Machine-learning estimates, not calculations

| compound | symmetry | case | functional | remark | result |
|---|---|---|---|---|---|
| α-Al2O3 | R-3c | Sn atom occupying an Al site beside I substituting for O | estimated HSE06 | shallow levels aren't counted | transition level above valence band (+3/+2) 0.24 eV |
| SiC | - | vacancy-mediated Mg_Si (V_Si partner), q = -1, 3C | ML-estimated r2SCAN | - | long-range migration barrier 4.34 eV |
| monoclinic HfO2 | - | C at a site normally held by O with one Fe atom in an interstitial position as its nearest neighbour | ML-predicted HSE06 | - | complex binding energy, C_O(+3) + Fe_i(+1) → C_O–Fe_i(+4) 0.34 eV |